## monolayer BiOBr on Ni(100)
ML-r2SCAN+rVV10 results
Wad (unrelaxed): 0.70 J/m2

## MgAl2Te4 (#166)
ML-r2SCAN+rVV10 results
compression modulus: 29.4 GPa

## Y2NiRhAl4 (#38)
ML-DFT-r2SCAN results
formation enthalpy: -0.78 eV per atom

## amorphous Sr62Si16Bi12Hf10 oxide
ML-DFT-r2SCAN results
remark: a learned potential made the glass
static dielectric constant: 13.6

## a-Si0.67Y0.33O1.33N0.33
an ML model of a learned potential results
mass density ρm: 3.46 g cm⁻³

## a-WO3–La2O3–TiO2 (51.5 mol% WO3, 17 mol% La2O3, 31.6 mol% TiO2)
ML-r2SCAN with HSE06's shift results
remark: a learned potential made the glass; this method failed a lab check
predicted band gap energy by the Tauc method: 4.23 eV

## BiWSbO6 (C2), at 300 K
ML-DFT-r2SCAN results
isotopically pure κph: 2.18 W/mK

## anti-ThCr2Si2-type La2BiO2(101) grown on orthorhombic SrBi2Ta2O9(110)
ML-r2SCAN+rVV10 results
remark: this method failed a lab check
work of separation W_sep: 1.43 J/m2

## Rb2MgCl4 (I4/mmm), (001) surface
ML-DFT-r2SCAN results
surface energy γ: 0.10 J/m2

## PdGa2Se4 (#58)
ML-r2SCAN+rVV10, quasi-harmonic to first order results
mean linear thermal expansion coefficient at 300 K from r2SCAN: 10.3 ×10⁻⁶ K⁻¹

## Sc3Zn4BAs2Se7 (Fdd2)
ML-DFT-HSE06 results
predicted Eg: 1.52 eV

## LiGaNb2O7 (C2)
ML-DFT-r2SCAN results
remark: without LO-TO splitting
maximum zone-center phonon frequency (no LO-TO splitting): 895 cm⁻¹

## PdSiTe2 (I-42d)
ML-HSE06+D3 results
formation enthalpy: -0.13 eV per atom

## Zn2TlCr3S8 (#166)
ML-r2SCAN and HSE06 results
high-frequency dielectric constant: 7.74

## Pb8Bi5I (#82)
ML-r2SCAN+rVV10 results
formation enthalpy: -0.03 eV per atom

## Cu3Ga4Se8 (#81)
ML-r2SCAN+rVV10 results
shear modulus G: 25.3 GPa

## C40 NbGe2(10-10) deposited on cubic In2O3(100)
ML-r2SCAN+rVV10 with HSE06 band edges results
remark: this method failed a lab check
Schottky barrier Φn: -0.42 eV

## MnPtTiO6 (#163)
ML-r2SCAN+U results
shear modulus G: 114 GPa

## monolayer ZrS3 on AuAl2(111)
ML-r2SCAN+rVV10 results
Wad (unrelaxed): 1.83 J/m2

## Ca9Sc3Al8Ge4 (#194), neutral V_Ca center, under calcium-rich conditions
ML-DFT-r2SCAN results
defect formation energy: 1.39 eV

## LiSc3Ge4Ir2Pd4 (#129)
ML-DFT-r2SCAN results
compression modulus: 140 GPa

## La2Hf4AgGa3 (Pm-3n)
ML-DFT-r2SCAN results
plasma frequency ωp: 2.68 eV

## Y5Si2 (P21/m), (010) surface
ML-DFT-r2SCAN results
r2SCAN-calculated adsorption energy E_ads for NH3: -1.25 eV

## a-SiO2/a-HfO2 interface with Al–Rb oxide interlayer (cation ratio 50:50)
ML-DFT-r2SCAN results
remark: a learned potential made the glass; this method failed a lab check; the HfO2 is largely crystalline
threshold voltage shift: -1.023 V

## NbN on Ge(001)
ML-r2SCAN with HSE06 band edges results
remark: this method failed a lab check
Schottky barrier Φn: 0.72 eV

## NH3SO3 (#33)
ML-r2SCAN+rVV10 results
electron band mass: 0.55 m_0

## a-Ge20As10Sb18Se52 (at.%)
ML-DFT-HSE06 results
remark: a learned potential made the glass
predicted electronic gap not counting tail states: 1.87 eV

## amorphous Al51Sr36Sb13 oxide
an ML model of a learned potential results
mass density ρm: 3.72 g cm⁻³

## SrHf0.75Ti0.25O3/YLuO3 on NdScO3(001)
an ML model of a dielectric-dependent hybrid + spin-orbit coupling results
remark: this method failed a lab check
conduction band offset Ec(second layer) − Ec(first layer): 2.21 eV

## Na6Ba8Mg2NF23 (#139)
ML-DFT-HSE06 results
predicted Eg: 3.02 eV

## amorphous Ga61Zn16In16Sn7 oxide
ML-DFT-r2SCAN results
remark: a learned potential made the glass
static dielectric constant: 12.7

## W2OsN (#187)
ML-DFT-r2SCAN results
predicted Eg: 0.00 eV